Estimated by a model fitted to DFT

monoclinic HfO2 in P21/c, complex of a Zr-for-Hf substitution and a K-for-Hf substitution (Zr_Hf–K_Hf)
functional: estimated hybrid DFT (HSE06)
remark: shallow levels aren't counted
(+/0) defect level above the top of the valence band: 0.91 eV